Machine-learning estimates, not calculations

cubic Y2O3 (Ia-3), Mn on Y's site next to interstitial vanadium (V, which isn't a vacancy) by ML-hybrid DFT (HSE06) -> binding energy (Mn_Y′ + vanadium_i^× -> (Mn_Y–vanadium_i)′, energy released on pairing) 1.27 eV
anatase TiO2 (I41/amd), interstitial Li in the first coordination shell of N at a site normally held by O by ML-HSE06 (remark: shallow levels aren't counted) -> transition level above valence band (+6/0) 2.06 eV
monoclinic ZrO2 (P21/c), extra, interstitial chromium atom beside magnesium on the zirconium site by ML-estimated HSE06 (remark: shallow levels aren't counted) -> E(+3/+1) − E_VBM 0.62 eV
beta-Si3N4, C on N's site next to Na on Si's site by estimated HSE06 -> energy gain upon C_N(-1) + Na_Si(-2) → C_N–Na_Si(-3) -0.41 eV
α-quartz germanium(IV) oxide (P3_121), vanadium hopping between interstitial positions, +3 charge state by ML-estimated DFT-HSE06 -> migration barrier 0.9 eV
zinc-blende AlAs, O(i) with charge 0 by ML-r2SCAN -> migration barrier 2.14 eV
θ-Al2O3, In on Al's site next to La on Al's site by ML-estimated HSE06 -> fixed-charge binding energy (q = +2) 0.05 eV
wurtzite GaN (P63mc), substitutional Si on the Ga sublattice next to a C atom at an interstitial site by ML-estimated HSE06 -> binding energy, neutral complex from neutral partners 1.28 eV
hafnon, HfSiO4, complex of a boron atom occupying a silicon site and substitutional tungsten on the silicon sublattice by ML-HSE06 (remark: shallow levels aren't counted) -> ε(+1/0) referenced to the valence band edge 3.85 eV
fcc Ir, O_Ir + V_Ir complex by estimated r2SCAN -> migration barrier 1.53 eV
silicon, single N atom replacing Si and substitutional Ag on the Si site on neighbouring sites by ML-estimated HSE06 (remark: shallow levels aren't counted) -> transition level above valence band (+1/0) 0.19 eV
Hf0.5Zr0.5O2 in hafnia's polar orthorhombic form, with Hf and Zr in alternate (001) planes, Be on Zr's site next to Re on Zr's site by ML-HSE06 -> binding energy of the -1 complex 0.55 eV
m-HfO2, C_Hf-Sn_Hf complex by ML-HSE06 -> complex binding energy for total charge -6 -0.37 eV
TiN, B_Ti–V_Ti pair, rock-salt by ML-predicted r2SCAN -> migration energy 2.93 eV
beta-Ga2O3 (C2/m), nearest-neighbour pair of the Cu_Ga substitutional defect and one N atom in an interstitial position by ML-estimated HSE06 -> binding energy of the +2 complex 0.89 eV
3C-SiC (F-43m), one Ge atom in place of a host Si atom next to substitutional B on the C site by surrogate HSE06 -> binding energy (positive if they attract) (Fermi level at the conduction band's bottom) 0.1 eV
YF3 (Pnma), Br atom at an interstitial site in charge state -1, orthorhombic by estimated r2SCAN -> migration barrier 0.86 eV
cubic BN, complex of a single Hf atom replacing B and C on the B sublattice at nearest-neighbour separation by estimated HSE06 (remark: shallow levels aren't counted) -> transition level above valence band (-1/-2) 5.37 eV
B4 ZnO, Mg replacing a Zn atom paired with an extra, interstitial Cr atom by ML-HSE06 -> defect-pair binding energy for Mg_Zn(0) + Cr_i(+1) → Mg_Zn–Cr_i(+1) 0.05 eV
rhombohedral perovskite LaAlO3, Li atom occupying a La site paired with Mo replacing a La atom by surrogate HSE06 (remark: shallow levels aren't counted) -> CBM-referenced depth of ε(+1/0) 3.08 eV
bixbyite Sc2O3, +4 state of the interstitial W atom by ML-predicted r2SCAN -> activation energy for migration 2.29 eV
CuAu-I ordered InGaAs2 (P-4m2), extra Cl atom between lattice sites and Ca occupying one Ga site on neighbouring sites, an ordered alloy by estimated HSE06 -> binding energy (positive if they attract) (Ca_Ga(-1) + Cl_i(+1) → Ca_Ga–Cl_i(0)) 0.69 eV
α-CaF2, Cu_Ca-Se_F pair by ML-estimated HSE06 -> binding energy for Cu_Ca(-1) + Se_F(0) → Cu_Ca–Se_F(-1) 1.69 eV
InGaZnO4 (P2/m), one Ta atom in place of a host Zn atom and the H interstitial on neighbouring sites, an ordered alloy by surrogate HSE06 -> complex binding energy with E_F at the valence band's top -0.78 eV